Learned estimates of DFT results for possibly hypothetical materials:

At the ML-r2SCAN level, Ag2CaGa2La2 (R-3m) shows a C_abs/V of a small sphere in water (700–1350 nm) of 4.95 μm²/μm³.
At the ML-r2SCAN level, Au2NaSb2Sr (Fm-3m) shows a C_abs/V of a small sphere in water (700–1350 nm) of 8.9 μm²/μm³.
According to ML-r2SCAN, Ca5Mg5Al4Ga4Ag2 (C222) has a C_abs/V of a small sphere in water (700–1350 nm) of 4.00 μm²/μm³.
According to ML-r2SCAN, Ta6YZr (P4/mmm) has a C_abs/V of a small sphere in water (700–1350 nm) of 4.04 μm²/μm³.
According to ML-r2SCAN, Zr2Pd9Sb (P4/mmm) has a C_abs/V of a small sphere in water (700–1350 nm) of 3.16 μm²/μm³.
According to ML-r2SCAN, NiSi3Y3 (Imm2) has a C_abs/V of a small sphere in water (700–1350 nm) of 6.97 μm²/μm³.
At the ML-r2SCAN level, Ga4InSn3Ti4 (P4/mmm) shows a C_abs/V of a small sphere in water (700–1350 nm) of 4.35 μm²/μm³.
According to ML-r2SCAN, Cu8Ga2In2MnPt2Sc (P4/mmm) has a C_abs/V of a small sphere in water (700–1350 nm) of 4.77 μm²/μm³.
According to ML-r2SCAN, La3Y4Si4Pt8 (C2/c) has a C_abs/V of a small sphere in water (700–1350 nm) of 5.93 μm²/μm³.
According to ML-r2SCAN, CoMo5NiSi5Y (P-4) has a C_abs/V of a small sphere in water (700–1350 nm) of 4.13 μm²/μm³.
At the ML-r2SCAN+rVV10 level, BrCaCoZn (P4/nmm) shows a C_abs/V of a small sphere in water (700–1350 nm) of 5.78 μm²/μm³.
At the ML-r2SCAN level, O2P2Sr (P4/nmm) shows a C_abs/V of a small sphere in water (700–1350 nm) of 6.47 μm²/μm³.
According to ML-r2SCAN, Ga5S8Ti6 (C2/m) has a C_abs/V of a small sphere in water (700–1350 nm) of 5.69 μm²/μm³.
According to ML-r2SCAN, B4MnVW (Imm2) has a C_abs/V of a small sphere in water (700–1350 nm) of 4.47 μm²/μm³.
At the ML-r2SCAN level, CoGeMnNi (F-43m) shows a C_abs/V of a small sphere in water (700–1350 nm) of 10.3 μm²/μm³.
According to ML-r2SCAN, C2Mo3W (Pc) has a C_abs/V of a small sphere in water (700–1350 nm) of 4.09 μm²/μm³.